Estimated by a model fitted to DFT

| compound | symmetry | case | functional | result |
|---|---|---|---|---|
| alpha-Al2O3 | R-3c | vacancy on the Al sublattice adjacent to one C atom in place of a host O atom | ML-predicted HSE06 | binding energy (attraction positive) for C_O(+3) + v_Al(-2) → C_O–v_Al(+1) 6.03 eV |
| wurtzite AlN | P63mc | substitutional Zr on the Al site with Br on the N sublattice as its nearest neighbour | surrogate HSE06 | binding energy of the complex formed via Br_N(0) + Zr_Al(+1) → Br_N–Zr_Al(+1) 1.07 eV |
| crystalline InGaZnO4, with Ga and Zn ordered in rows | - | V_In defect in the first coordination shell of substitutional As on the In site | ML-estimated HSE06 | E_B (neutral) 4.29 eV |
| monoclinic ZrO2 | P21/c | Cl interstitial beside Sc replacing a Zr atom | ML-predicted HSE06 | energy lowering upon pairing, Sc_Zr(0) + Cl_i(+1) → Sc_Zr–Cl_i(+1) 0.9 eV |